{"compound": "Ba3Ca3As2Sb4 (10-10)", "space_group": "P-62m, no. 189", "system": "from the bulk band edges", "method": "ML-r²SCAN+rVV10", "ionisation energy [eV]": 3.2}
{"compound": "CuBeAlSe3", "space_group": "Cm", "system": "(010) surface, from the bulk band edges", "method": "ML-DFT-HSE06", "ionisation energy [eV]": 5.6}
{"compound": "Sr2Cu2US5 (1 0 0)", "space_group": "Pnn2, no. 34", "system": "from the bulk band edges", "method": "ML-DFT-HSE06", "ionisation energy [eV]": 5.0}
{"compound": "Al2GeS4 (0 1 0)", "space_group": "Cccm, no. 66", "system": "from the bulk band edges", "method": "ML-DFT-r2SCAN", "ionisation energy [eV]": 5.9}
{"compound": "C4H14F2N2O10P2U2 (2 -1 2)", "space_group": "P-1, no. 2", "system": "from the bulk band edges", "method": "ML-DFT-HSE06", "ionisation energy [eV]": 8.3}
{"compound": "CaGe7P12 (02-21)", "space_group": "R-3, no. 148", "system": "from the bulk band edges", "method": "ML-DFT-HSE06", "ionisation energy [eV]": 5.2}
{"compound": "Mg9Ge5", "space_group": "R-3", "system": "(10-11) surface, from the bulk band edges", "method": "ML-DFT-r2SCAN", "ionisation energy [eV]": 3.6}
{"compound": "Cs2RbNb3O9 (10-10)", "space_group": "P31m, no. 157", "system": "from the bulk band edges", "method": "ML-DFT-r2SCAN", "ionisation energy [eV]": 5.8}
{"compound": "BeAl2O4", "space_group": "Fd-3m", "system": "(110) surface, from the bulk band edges", "method": "ML-r²SCAN+U", "ionisation energy [eV]": 7.9}
{"compound": "Li3AsO4", "space_group": "Pmn21", "system": "(110) surface, from the bulk band edges", "method": "ML-DFT-HSE06", "ionisation energy [eV]": 7.5}
{"compound": "lead tetraborate (1 1 0)", "space_group": "Pmn21, no. 31", "system": "from the bulk band edges", "method": "ML-DFT-r2SCAN", "ionisation energy [eV]": 6.7}
{"compound": "Ca4Hf3O10 (0 0 1)", "space_group": "Pbca, no. 61", "system": "from the bulk band edges", "method": "ML-DFT-r2SCAN", "ionisation energy [eV]": 5.1}
{"compound": "Nb3N5 (1 1 0)", "space_group": "Cmcm, no. 63", "system": "from the bulk band edges", "method": "ML-DFT-r2SCAN", "ionisation energy [eV]": 5.8}
{"compound": "PbTiO3", "space_group": "Pm-3m", "system": "(100) surface, from the bulk band edges", "method": "ML-DFT-HSE06", "ionisation energy [eV]": 5.8}
{"compound": "thorium(IV) selenide (0 1 1)", "space_group": "Pnma, no. 62", "system": "from the bulk band edges", "method": "ML-r²SCAN+rVV10", "ionisation energy [eV]": 5.6}
{"compound": "InAsO3 (1 1 0)", "space_group": "Pnma, no. 62", "system": "from the bulk band edges", "method": "ML-r²SCAN+U", "ionisation energy [eV]": 6.2}
{"compound": "La3YTe6 (1 0 0)", "space_group": "P21/c, no. 14", "system": "from the bulk band edges", "method": "ML-r²SCAN+rVV10", "ionisation energy [eV]": 5.3}
{"compound": "Ge5Si3O16 (1 1 1)", "space_group": "Cmmm, no. 65", "system": "from the bulk band edges", "method": "ML-DFT-r2SCAN", "ionisation energy [eV]": 8.0}
{"compound": "rubidium orthosilicate (1 1 -1)", "space_group": "C2/c, no. 15", "system": "from the bulk band edges", "method": "ML-DFT-r2SCAN", "ionisation energy [eV]": 2.7}
{"compound": "AlSbO4", "space_group": "P3121", "system": "(01-12) surface, from the bulk band edges", "method": "ML-DFT-r2SCAN", "ionisation energy [eV]": 8.2}
{"compound": "Tl3Pb2PaS6", "space_group": "C2/m", "system": "(20-1) surface, from the bulk band edges", "method": "ML-r²SCAN+rVV10", "ionisation energy [eV]": 4.9}
{"compound": "RbCdBr3", "space_group": "Pnma", "system": "(101) surface, from the bulk band edges", "method": "ML-r²SCAN+rVV10", "ionisation energy [eV]": 6.9}
{"compound": "Hg3NTeS3 (10-14)", "space_group": "R3c, no. 161", "system": "from the bulk band edges", "method": "ML-DFT-HSE06", "ionisation energy [eV]": 5.7}
{"compound": "Tb3Ti3BiO10F4 (0 0 1)", "space_group": "P-1, no. 2", "system": "from the bulk band edges", "method": "ML-DFT-HSE06", "remark": "4f levels left out", "ionisation energy [eV]": 7.3}